Surrogate-model predictions

| crystal | symmetry | system | theory | remark | result |
|---|---|---|---|---|---|
| zinc-blende InP | F-43m | one Ca atom in place of a host In atom as a nearest neighbour of the Nb-on-In substitution | surrogate HSE06 | shallow levels aren't counted | +1/0 ionization level above the VBM 1.06 eV |
| m-HfO2 | - | nearest-neighbor pair of a Be_i interstitial and Al in place of one Hf atom | estimated HSE06 | shallow levels aren't counted | position of the +1/-1 level above the VBM 4.72 eV |
| beta-Ga2O3 | C2/m | Cu on Ga's site next to Se on O's site | ML-HSE06 | shallow levels aren't counted | energy of the +4/+2 transition above the valence band top 1.07 eV |
| α-quartz SiO2 | - | Zr_Si-Cr_i complex | ML-estimated HSE06 | shallow levels aren't counted | energy of the +2/+1 transition above the valence band top 2.41 eV |